Output of a DFT surrogate for known or invented materials (not calculations)

ML-r²SCAN predicts that a neutral Y vacancy (V_Y) in Y3Pt4 (R-3, No. 148) (Y-rich conditions) has a defect formation energy of 3.92 eV.
ML-r2SCAN+rVV10 predicts that SrCu2O2 (100) on InGaAs2 (001) [zincblende (100)] (remark: this method failed a lab check) has a work of separation of 1.28 J m⁻².
ML-r2SCAN+rVV10 gives the ReB2 (10−10) (rhenium diboride type)/AgMg (110) interface (remark: this method failed a lab check) a work of separation of 3.00 J m⁻².
ML-r²SCAN gives the (301) surface of TcP3 (Pnma) a surface energy of 1.53 J m⁻².
ML-r2SCAN+rVV10 with HSE06 band edges gives MoSe2 (0001) contacted by HfC (100) (remark: this method failed a lab check) an Ec − EF at the interface of 0.35 eV.
ML-r²SCAN predicts that ScAl2F9 (P-3m1, No. 164) has a static dielectric constant of 5.47.
ML-HSE06 predicts that the (110) BaSnP2 surface (I-42d, No. 122) (from the bulk band edges) has an ionization potential of 4.09 eV.
an ML model of a dielectric-dependent hybrid+SOC predicts that a β-AlGaO3/β-Al0.25In0.25Ga1.5O3 heterostructure, (−201) orientation, at the in-plane lattice constant of β-AlIn0.25Ga0.75O3 (remark: this method failed a lab check) has an Ev(β-AlGaO3) - Ev(β-Al0.25In0.25Ga1.5O3) of -0.33 eV.
ML-r2SCAN+rVV10 with HSE06 band edges gives Sc2Te3 (001) contacted by Al (110) (remark: this method failed a lab check) an Ec − EF at the interface of 0.18 eV.
ML-HSE06 predicts that the (310) CaCu3TiTc3O12 surface (I-4, No. 82) (from the bulk band edges) has an ionization potential of 5.95 eV.
ML-r²SCAN predicts that TiCu on CdTe(001) has an interfacial energy σ of 0.20 J m⁻².
ML-r²SCAN predicts that a crystalline Re3Zn/ZrO2 gate stack, interfacial oxygen 2 nm⁻² (remark: a learned potential made the glass; this method failed a lab check) has an effective gate work function φm,eff of 4.40 eV.